Machine-learning estimates, not calculations

ML-estimated hybrid DFT (HSE06) run on monoclinic ZrO2, (La(Zr) + Zr(O)) complex finished: complex binding energy for (La(Zr)-Zr(O))′′ formed from La(Zr)′ + Zr(O)′ (energy released on pairing) = 0.39 eV
ML-estimated hybrid DFT (HSE06) run on wurtzite GaN (P63mc), Ge on Ga's site next to interstitial Co finished: complex binding energy for Fermi level in the middle of the gap (energy released on pairing) = -0.54 eV
ML-DFT (r2SCAN) run on Si (Fd-3m), La migration by the vacancy mechanism, diamond-cubic, on Si's site, paired with a vacancy of Si, charge +1 finished: migration barrier = 2.81 eV
surrogate hybrid DFT (HSE06) run on 3C-SiC (F-43m), Ag on Si's site next to Pd on C's site (remark: shallow levels aren't counted) finished: (0/−1) charge transition level above the VBM = 1.45 eV
surrogate hybrid DFT (HSE06) run on alpha-Al2O3 (R-3c), B on Al's site next to Sc on Al's site (remark: shallow levels aren't counted) finished: (+1/0) charge transition level above the VBM = 1 eV
ML-predicted hybrid DFT (HSE06) run on cubic GaAs, (Se(As) + Li(i)) complex finished: complex binding energy for (Se(As)-Li(i))^{×} formed from Se(As)^{•} + Li(i)^{•} + 2 e⁻ (energy released on pairing) = -0.12 eV
ML-estimated hybrid DFT (HSE06) run on alpha-quartz SiO2, (Mg(Si) + Na(Si)) complex (remark: shallow levels aren't counted) finished: (0/−1) charge transition level above the VBM = 2.11 eV
ML-hybrid DFT (HSE06) run on monoclinic HfO2 (P21/c), Y on Hf's site next to interstitial vanadium (V, which isn't a vacancy) (remark: shallow levels aren't counted) finished: (+2/+1) charge transition level above the VBM = 2.66 eV
estimated DFT (r2SCAN) run on HfZrO4 (Pc), migration of the Re interstitial, ordered ferroelectric, q = +1 finished: migration barrier = 2.21 eV
ML-estimated hybrid DFT (HSE06) run on diamond (C), (Mg(C) + Se(C)) complex (remark: shallow levels aren't counted) finished: (+2/+1) charge transition level above the VBM = 0.68 eV
ML-hybrid DFT (HSE06) run on beta-Ga2O3, (H(i) + Ni(i)) complex finished: complex binding energy for (H(i)-Ni(i))^{•••} formed from H(i)^{•} + Ni(i)^{••} (energy released on pairing) = -0.66 eV
ML-predicted hybrid DFT (HSE06) run on wurtzite AlN (P63mc), Na on Al's site next to Sn on Al's site finished: complex binding energy for (Na(Al)-Sn(Al))′′′ formed from Na(Al)′′ + Sn(Al)′ (energy released on pairing) = -0.53 eV